Estimates for ideal, clean interfaces

{"compound": "TaMoN(001) (P4/nmm)/Ti5Si4(001) (P41212)", "method": "ML-estimated r²SCAN+rVV10", "work of separation [J/m²]": 2.3}
{"compound": "Ru(10-10) (P63/mmc)/TaB(010) (Cmcm)", "method": "ML-estimated r²SCAN+rVV10", "work of separation [J/m²]": 6}
{"compound": "ScB2(10-11) (P6/mmm)/BaAl2O4(0001) (P6322)", "method": "ML-estimated r²SCAN+rVV10", "remark": "this method failed a lab check: work of separation", "work of separation [J/m²]": 2.1}
{"compound": "IrSi(010) (Pnma)/MoS2(0001) (R3m)", "method": "ML-estimated r²SCAN+rVV10", "remark": "this method failed a lab check: work of separation", "work of separation [J/m²]": 1.5}
{"compound": "Fm-3m Pt(110) on R-3m CuRhO2(01-12)", "method": "ML-estimated r²SCAN+rVV10", "remark": "this method failed a lab check: work of separation", "work of separation [J/m²]": 2.4}
{"compound": "GeS(100) (Pnma)/RbAlF4(111) (P4/mbm)", "method": "ML-estimated r²SCAN+rVV10", "work of separation [J/m²]": 0.3}
{"compound": "ZrRu(110) (Pm-3m)/PdGe(111) (Pnma)", "method": "ML-estimated r²SCAN+rVV10", "work of separation [J/m²]": 3.6}
{"compound": "P6/mmm LaGa2(10-12) on R-3m Ca2AsI(10-14)", "method": "ML-estimated r²SCAN+rVV10", "remark": "this method failed a lab check: work of separation", "work of separation [J/m²]": 1}